Compound	Space group	System	Method	Remark	Result
KSbMnBr₆	P3̄1c	-	ML-r2SCAN+U+rVV10	-	hole mass 10 m_e
Cu2CdGeSe4	I-42m	Mg on Cu's site	ML-HSE06	further charges may be stable	transition level above valence band (+1/0) 0.8 eV
Ag(C₅H₅N)(PtCN)	P2₁2₁2₁	-	ML-r2SCAN	-	electronic permittivity by r2SCAN 3.8
ScPt₃/AlAs (001) interface	-	-	ML-r2SCAN with HSE06 band edges	this method failed a lab check	electron barrier 0.8 eV
TmAgGa	P6̄2m	-	ML-r2SCAN	-	bulk modulus 90 GPa
Ba₄La₂ScTaMnO₁₄ (100)	P2₁/c	from the bulk band edges	ML-HSE06	-	ionization potential 6.0 eV
crystalline NbN on amorphous Al₂O₃	-	-	ML-r2SCAN	a learned potential made the glass; this method failed a lab check	effective work function 3.4 eV
Pd₃Sn/AlN (101̄0) interface	-	-	ML-r2SCAN with HSE06 band edges	this method failed a lab check	electron barrier 3.2 eV
Ge₁₄S₄₆Se₄₀ glass	-	-	ML-r2SCAN+D3	a learned potential made the glass	formation energy 0.0 eV/atom
CoPdP	P4/nmm	-	ML-r2SCAN	without LO-TO splitting	top optical phonon 448 cm⁻¹
Li₇Fe₂	P3̄m1	-	ML-r2SCAN	-	shear modulus 10 GPa
CuBS₂	I4̄2d	point defect Al_Cu	ML-r2SCAN with HSE06 band edges	further charges may be stable	transition level above valence band (+1/0) 1.9 eV